Machine-learning estimates, not calculations

{"formula": "tetragonal AgAlS2(101)/ilmenite-type CaSnO3(01-12) junction", "xc": "ML-estimated r²SCAN+rVV10", "work of separation [J/m²]": 0.93}
{"formula": "I41md NbP(001) on I41/amd TiO2(112)", "xc": "ML-estimated r²SCAN+rVV10", "remark": "this method failed a lab check: work of separation", "work of separation [J/m²]": 2.14}
{"formula": "rhombohedral Bi2Te3(0001)/rhombohedral ZrCl2(0001) junction", "xc": "ML-estimated r²SCAN+rVV10", "work of separation [J/m²]": 0.22}
{"formula": "P4/nmm TaMoN(001) on I4/m Ti4O5(001)", "xc": "ML-estimated r²SCAN+rVV10", "work of separation [J/m²]": 1.52}
{"formula": "monoclinic Co2Al9(001)/fcc Pt(100) junction", "xc": "ML-estimated r²SCAN+rVV10", "work of separation [J/m²]": 6.47}
{"formula": "P21/m ZrTe3(001) on Fm-3m TbAs(100)", "xc": "ML-estimated r²SCAN+rVV10", "work of separation [J/m²]": 0.52}
{"formula": "Im-3m V(100) on Pm-3m CsPbBr3(110)", "xc": "ML-estimated r²SCAN+rVV10", "remark": "this method failed a lab check: work of separation", "work of separation [J/m²]": 1.21}
{"formula": "hexagonal Zr5Si3(10-10)/monoclinic Pd7Se2(001) junction", "xc": "ML-estimated r²SCAN+rVV10", "work of separation [J/m²]": 4.05}